Machine-learning estimates, not calculations

Crystal, Theory, Remark, Ideal work of separation [J/m²]
Pnma Cr3C(001) on P4/mmm CuAu(110), ML-r2SCAN+rVV10, -, 3.9
P63/mmc Ti2GaN(0001)/Fm-3m LaMg3(111) interface, ML-r2SCAN+rVV10, -, 2.83
Fm-3m Co(111)/I4/mcm Ta2Si(211) interface, ML-r2SCAN+rVV10, -, 4.52
Pnnm Zr2Se(010)/P6/mmm LaGa2(0001) interface, ML-r2SCAN+rVV10, -, 2.48
Cmmm BiTi8O7(010)/Im-3m W(100) interface, ML-r2SCAN+rVV10, -, 4.09
P6/mmm ScB2(10-11) on Fm-3m La(111), ML-r2SCAN+rVV10, -, 2.54
P6/mmm YB2(11-20)/C2/m Al2O3(100) interface, ML-r2SCAN+rVV10, this method failed a lab check: work of separation, 1.12
Im-3m W(110) on C2/c Lu2SiO5(20-1), ML-r2SCAN+rVV10, this method failed a lab check: work of separation, 1.8